These calculated values have been blurred a little, so none is exact

formula	symmetry	case	theory	remark	result
HfO2	Pca21, No. 29	Ti–Si complex (Ti_Hf–Si_Hf)	approximate HSE06 hybrid DFT	-	ε(0/−1) − Ev 3.76 eV
α-Al2O3	R-3c	C on O's site next to C on O's site	approximate HSE06 hybrid DFT	a level of C_O–C_O may be missing	ε(+2/+1) − Ev 3.92 eV
diamond-cubic Ge	-	diffusion of the Bi_Ge-V_Ge complex, q = -2, unpaired electrons: 1	approximate HSE06 hybrid DFT	At the lowest form or the saddle a carrier is only weakly bound, and spreads over much of the supercell; The program warned of excitonic_instability at the lowest form or on the highest hop, so an electronic state may not be the lowest	migration barrier in all three dimensions 1.25 eV
4H-SiC	-	Si–Sc complex (Si_C–Sc_Si)	approximate HSE06 hybrid DFT	-	Eb (n-type limit, EF = Ec, energy released on pairing) -0.12 eV
monoclinic ZrO2	-	N–Cl complex (N_O–Cl_O)	approximate HSE06 hybrid DFT	the host may rearrange around Cl_O–N_O(+2)	Ec − ε(+3/+2) 3.32 eV
bixbyite In2O3	Ia-3, No. 206	Zn–Hf complex (Zn_In–Hf_In)	approximate HSE06 hybrid DFT	-	ε(+1/0) − Ev 0.26 eV
diamond cubic Si	Fd-3m	vacancy of Si next to a vacancy of Si	approximate HSE06 hybrid DFT	-	ε(0/−1) − Ev 1.03 eV
quartz (SiO2)	P3221, No. 154	N–F complex (N_O–F_O)	approximate HSE06 hybrid DFT	F_O–N_O(0) has rearranged away from the named sites; the host may rearrange around F_O(0)	Eb (neutral defects, energy released on pairing) 5.15 eV
ordered Hf0.5Zr0.5O2	Pc, No. 7	W–Sc complex (W_Hf–Sc_Hf), alloy in an ordered configuration	approximate HSE06 hybrid DFT	-	ε(−1/−2) − Ev 4.41 eV
wurtzite AlN	-	O–B complex (O_N–B_Al)	approximate HSE06 hybrid DFT	-	Eb ((B_Al-O_N)⁰ from B_Al⁰ + O_N⁰, energy released on pairing) 1.27 eV
β-Ga2O3	C2/m, No. 12	N–Fe complex (N_O–Fe_Ga)	approximate HSE06 hybrid DFT	-	Eb (n-type limit, EF = Ec, energy released on pairing) -0.61 eV
wurtzite GaN	-	In–Ca complex (In_Ga–Ca_Ga)	approximate HSE06 hybrid DFT	-	ε(0/−1) − Ev 1.15 eV
h-BN	P63/mmc, No. 194	Mg–Be complex (Mg_B–Be_B)	approximate HSE06 hybrid DFT	Be_B–Mg_B(+2) can rearrange into a lower defect; the host may rearrange around Be_B–Mg_B(+1)	ε(+2/+1) − Ev -0.28 eV